Estimates, from a fitted model

# ML-estimated refractive index n; ML-estimated bulk modulus [GPa]
BaZr0.95Ti0.05Si3O9 1.68 112
N2H8ZnF4 1.44 32.0
Li4Ti2Pb3O12 2.21 103
gadolinium vanadium strontium oxide (GdVSr2O6) 2.01 107
InK6Se4Cl 1.90 19.7
rubidium silver cobalt bromide (Rb2AgCo2Br7) 1.83 14.8
gadolinium tantalum oxide (GdTa3O9) 2.21 171
Sn7P6O22 1.86 18.9
Au6Ag3FO10 2.69 88
H4TlBr4N 1.90 11.1
neodymium rhenium tungsten oxide (NdReWO8) 2.04 64
neodymium yttrium oxide (Nd3Y5O12) 1.96 145
beryllium zinc gallium telluride (BeZn3Ga6Te13) 3.05 39.4
bismuth hydride (BiH3) 2.69 13.4
BaTe5H8Cl6O11 1.85 22.3
Cs2Mn2S3O12 1.58 34.6
Zn2LiBCl2O3 1.59 34.9
Ge2H2O 2.32 17.0
Na6MgHg2Te6 2.51 23.4
Fe0.7Ag0.15Cu0.05Mn0.1Se2H2 2.48 22.7
Sr3Ge2O7 1.75 89
LiH3SO5 1.47 26.0
LiRu2Br7 2.37 16.1
WO2.35F0.65 2.08 112
MnCaSr3Ge7O19 1.77 100
cubic ZnH4NF3 (Pm-3m) 1.47 35.0
thallium molybdenum bromide (Tl2MoBr6) 2.40 17.8
Cs4Sb2S5 2.07 13.6
Cr3Nd4Ba2SbS15 2.94 65
barium holmium manganese oxide (BaHo2Mn3O7) 2.06 125
strontium lanthanum niobium oxide (Sr2LaNbO6) 2.06 125
Sr0.1645Ca0.0105Cd0.273Pb0.552F2 1.68 64